Estimates, from a fitted model

For each compound: ML-estimated Debye temperature Θ_D [K]; ML-estimated heat of formation [eV/atom]
Na2Sn2Ru2O: 240 -0.63
Ir2CuGe: 260 -0.19
GaLaBO: 380 -1.82
Y0.01Be2.99Sb0.2Si1.8: 730 -0.05
Cr5B6: 920 -0.46
YAgSe2: 210 -1.39
LuRuN2: 410 -0.95
Ti4Fe4Ge7: 430 -0.45
F-43m LuAgNi4: 320 -0.29
CsSnSN: 190 -0.56
K3Cu20S13: 260 -0.44
LaAl4CuSi2: 430 -0.42
I4/mmm SmSn2Rh2: 250 -0.81
Eu2ScGaTe5: 180 -1.37
BaB2H14P2: 290 -0.23
Ba3In9AgPt3: 210 -0.63
Co0.58Ta0.42: 330 -0.24
SrTeAu: 190 -1.10
Si4Ga20La: 290 -0.13
Ir3Pd9C5: 280 0.06
SrPtP3: 320 -0.90
Ba2Tb(ZnO2)4: 360 -2.51
Ga2Rh: 360 -0.57
SrRu3P: 290 -0.41
K0.5Rb0.5ZnF3: 400 -2.86
YbNi4Ag: 320 -0.23
Zr0.6Mn2.4: 400 -0.18
BaPtBi2: 160 -0.74
DyNiPO: 330 -2.11
SrGa0.84Ru0.16Ge: 270 -0.57
LaCr0.98Fe0.02O3: 520 -3.18
LiFe0.85Os0.15As: 300 -0.46